| Crystal | Symmetry | System | Functional | Remark | Result |
|---|---|---|---|---|---|
| C₉H₁₃NO₃ | P2₁ | - | ML-r2SCAN+rVV10 shifted to the HSE06 gap | - | birefringence at 589 nm 0.143 |
| Ga₂Nb₃KGeO₁₂ | I-43m | - | ML-DFT-r2SCAN | - | hole density of states mass 16.6 m_e |
| Ir₂CaSrN₂ | P-4m2 | - | ML-DFT-r2SCAN | - | lowest plasmon 13.1 eV |
| Ga₄Cu₄Sr | I4/m | - | ML-DFT-r2SCAN | - | cohesive energy with spin-orbit coupling 3.42 eV/atom |
| Sn₄GaDy₃ | P-6 | - | ML-DFT-r2SCAN | - | elastic constant (C11) 116 GPa |
| MoIn₂NbSc₄C₂ | P31m | - | ML-DFT-r2SCAN | - | spin polarisation of current -6 % |
| AgInAsSn | C2/m | - | ML-DFT-r2SCAN | - | resistivity times mean free path along best axis 16.2 ×10⁻¹⁶ Ω m² |
| Rh4CoTe | P-62m | - | ML-r2SCAN+rVV10 | - | net moment 0.333 μB per atom |
| Zr₄Ge₂CN | P-3m1 | - | ML-DFT-r2SCAN | - | rms Fermi velocity 6.20 ×10⁵ m/s |
| Cu₄Ca₃O₇ | Cmmm | - | ML-r2SCAN+U | - | distance to the next valence band of its spin 0.070 eV |
| Ag₉Cu₈Cd₄Al₆ | P6₄22 | - | ML-DFT-r2SCAN | - | interband ε2 (1.5 eV) 25.6 |
| ZrTl₂Cl₅F | I4mm | - | ML-r2SCAN+rVV10 | - | hole mass (along c) 1.58 m_e |
| Be₂CdSe₃ | Cc | at 300 K | ML-r2SCAN+rVV10 | - | lattice thermal conductivity (c) 8.0 W/(m K) |
| La3AlO6 | Cmc21 | - | ML-DFT-r2SCAN | - | vibrational free energy (600 K) -70 meV/atom |
| CuZr₃Sr₂Sb₄ | Imma | - | ML-DFT-r2SCAN | - | cohesive energy 4.29 eV/atom |
| a-Ta₀.₈₄Si₀.₁₆OxNy (N/(N+O) = 0.32) | - | - | ML-r2SCAN+rVV10 | a learned potential made the glass | mean coordination of the cations 5.19 |
| CrZr₂Ba₃O₉ | P4₂/m | at 300 K | ML-r2SCAN+U | - | lattice thermal conductivity (c) 4.8 W/(m K) |
| Pd₆Ba₂SiTe | C2/m | - | ML-DFT-r2SCAN | - | absorption of a small sphere in water (400 to 700 nm) 18.6 μm²/μm³ |
| BiSb3Te6 | Cm | - | ML-DFT-r2SCAN | - | distance to the next valence band 0.493 eV |
| NiCrInF₆ | P312 | - | ML-r2SCAN+U | - | log moment slope with log volume 0.02 |
| Al₂CaBa₂ | R-3m | - | ML-DFT-r2SCAN | - | reflectance (633 nm) 49.5 % |
| Ti9Pt2Ru18B8 | P4/mbm | - | ML-DFT-r2SCAN | - | rms Fermi velocity 2.72 ×10⁵ m/s |
| In0.3125Ga0.6875As0.75Sb0.25/In0.3125Al0.6875As0.8125Sb0.1875 on InP(001) | - | - | ML-HSE06+SOC | - | predicted second layer's gap 1.53 eV |
| Ba2Cd2Ag7Bi | Ima2 | - | ML-DFT-r2SCAN | - | rms Fermi velocity 5.29 ×10⁵ m/s |
| Ca₂K₂SbP | P4mm | - | ML-r2SCAN+rVV10 shifted to the HSE06 gap | - | onset of direct absorption at 10 per μm 2.76 eV |
| CoPdOS₄ | Imma | - | ML-DFT-r2SCAN | - | zero point energy 51.7 meV/atom |
| ScCo₂/Ge (111) Schottky contact | - | - | ML-r2SCAN with HSE06 band edges | this method failed a lab check | hole barrier 0.25 eV |
| ZnCuNi | Imm2 | - | ML-DFT-r2SCAN | - | Young's modulus 153 GPa |
| Hg₂B₂O₅ | P2₁/c | (001) face, from the bulk band edges | ML-DFT-r2SCAN | - | electron affinity 4.51 eV |
| Zr2PtMg | Fm-3m | - | ML-DFT-r2SCAN | - | interband ε2 (5 eV) 10.3 |
| SrGaSnH | P3m1 | - | ML-DFT-r2SCAN | - | largest thickness coupling k2 2.09 % |
| WCuRa₂O₆ | Fm-3m | - | ML-r2SCAN shifted to the HSE06 gap | - | direct absorption at 589 nm 0.0 per μm |